{"formula": "Sc dissolved in Ti at 400 K", "xc": "ML-r²SCAN", "free energy of segregation to grain boundaries [eV]": -0.12}
{"formula": "Ga₃O₄", "sg": "R3̄m", "case": "(0001) slab", "xc": "an ML model of the study of adsorption in HSE06+D4 (starting from r2SCAN's structures)", "adsorption energy of OH by HSE06+D4 [eV]": 1.47}
{"formula": "Ti2MgN", "sg": "P63/mmc", "case": "Mg migration by the vacancy mechanism, path: the easiest", "xc": "ML-r2SCAN on a learned potential's paths", "migration barrier [eV]": 0.60}
{"formula": "Tl₂HfCl₆ (thallium hexachlorohafnate)", "sg": "P3̄m1", "xc": "ML-r²SCAN", "electronic permittivity": 3.72}
{"formula": "amorphous Ga63Nb25Cr12", "xc": "ML-r²SCAN", "remark": "a learned potential made the glass", "formation energy [eV/atom]": -0.01}
{"formula": "Ge₄Te₃S", "sg": "P3", "case": "(011̄2) slab, from the bulk band edges", "xc": "ML-r2SCAN+rVV10", "ionization potential [eV]": 4.64}
{"formula": "GaRuP₂", "sg": "P2/c", "xc": "ML-r2SCAN+rVV10", "formation energy [eV per atom]": -0.39}
{"formula": "Zn2InN", "sg": "Pmc21", "case": "(031) surface", "xc": "an ML model of the study of adsorption in HSE06+D4 (starting from r2SCAN's structures)", "adsorption energy of O by HSE06+D4 [eV]": 0.33}
{"formula": "CsRbCdSn", "sg": "P2₁/m", "xc": "ML-r2SCAN+rVV10", "shear modulus [GPa]": 6.4}
{"formula": "Pr2W2O9", "sg": "P21/c", "xc": "ML-r²SCAN", "hole mass [m_e]": 6.0}
{"formula": "amorphous 83SiO₂·13TiO₂·4MgO", "xc": "ML-r²SCAN", "remark": "a learned potential made the glass", "predicted gap with tail states [eV]": 3.40}
{"formula": "Cu₅FeSc₆O₁₃", "sg": "P6̄m2", "xc": "ML-r2SCAN+U", "mean electron effective mass [electron masses]": 15.4}